At the ML-r²SCAN level, the Ir host with S solute at T = 450 K shows a free energy of solute segregation to grain boundaries of -1.92 eV.

According to ML-r2SCAN+rVV10 on a learned potential's paths, Ba vacancy migration in Sn2BaP2 (space group P2_1/m, #11) (ion charge: 2, path: the easiest) has a migration barrier E_m of 1.10 eV.

At the ML-r²SCAN level, GeAs glass (atomic ratio Ge:As = 91:9) (remark: a learned potential made the glass) shows a total dielectric constant (electronic + ionic) of 22.9.

At the ML-HSE level, amorphous Al70Sr30 oxynitride with 5% N (remark: a learned potential made the glass) shows an estimated band gap including tail states of 4.33 eV.

At the ML-r2SCAN+rVV10 with HSE06 band edges level, cubic ZnAl2O4(110) with an A15 Nb3Au(110) overlayer (remark: this method failed a lab check) shows an n-SBH of 2.10 eV.

According to ML-r²SCAN, Ca6MgAl3Zn6 (space group Immm) has a rigidity modulus of 26.7 GPa.

According to ML-r2SCAN+rVV10, Np6Ce2Ba4Cs6Si2S29 (space group I4/mmm, #139) has a bulk elastic modulus of 41.6 GPa.

According to ML-r²SCAN, Si–Ca–O–N glass (28 at.% Si, 12 at.% Ca, 44.5 at.% O and 15.6 at.% N) (remark: a learned potential made the glass) has a total dielectric constant (electronic + ionic) of 8.2.

At the ML-r²SCAN level, Al4Ca5 (201) (space group C2/m, #12) shows a ΔE_H* (r2SCAN) of -0.75 eV.

At the ML-r2SCAN+rVV10 with HSE06 band edges level, cubic SrN2O6(110) with a cubic NdSe(100) overlayer (remark: this method failed a lab check; 4f levels left out) shows an n-SBH of 0.62 eV.

According to ML-r2SCAN, quasi-harmonic to first order, Ga2V4Ti3Ca3N4 (space group R-3m, #166) has a r²SCAN orientation-averaged coefficient of linear thermal expansion at 300 K of 8.5 10⁻⁶/K.

At the ML-r2SCAN+U and HSE06 level, VAl3O6 (space group C2, #5) shows a static relative permittivity of 11.5.

At the ML-HSE06+D3 level, BiAs (space group Pnma, #62) shows an estimated electronic band gap of 0.00 eV.

At the ML-r2SCAN+rVV10, without spin-orbit coupling, averaged at 300 K, over all directions level, ZnTeSeO5 (space group Cc, #9) shows a ⟨m_h*⟩ of 3.12 mₑ.

According to ML-r²SCAN, OsTa2Te3 (space group P-1, #2) has a rigidity modulus of 26.1 GPa.

At the ML-r²SCAN level, MoAlSc5ZrAs (010) (space group Cmc2_1, #36) shows a specific surface energy of 1.25 J/m^2.

According to ML-r2SCAN and r2SCAN+rVV10, CsPrS2 (space group R-3m) has an ε_inf of 4.67.

At the ML-r²SCAN level, Dy2SiO4Cr (space group Pbcm) shows a hole mass of 1.96 mₑ.

At the ML-HSE06+SOC level, the In0.9375Al0.0625As0.875Sb0.125/AlxGa1−xSb (x = 0.3125) interface, pseudomorphic on AlAs(001) (remark: this method failed a lab check) shows a valence band step from Al0.3125Ga0.6875Sb to In0.9375Al0.0625As0.875Sb0.125 of -0.49 eV.

According to ML-r2SCAN with hybrid band edges, a SnO2/1L-MoSe2 stack (remark: a learned potential made the glass; this method failed a lab check) has an electron tunneling barrier of -1.82 eV.

At the ML-r²SCAN level, amorphous Si41Al32Sr16Ti11 oxide (remark: a learned potential made the glass) shows an estimated band gap including tail states of 3.44 eV.

At the ML-r2SCAN+rVV10 level, an oP10-CrB4(001)/cubic SrCl2(110) junction (remark: this method failed a lab check) shows a work of separation of 0.60 J/m^2.

At the ML-HSE level, Ba6Sb2PSe (space group P2_1/c, #14) shows an estimated electronic band gap of 0.00 eV.

At the ML-r²SCAN level, the (10-10) surface of HfSe2 (space group P-62m) shows an E_vac − E_VBM of 5.91 eV.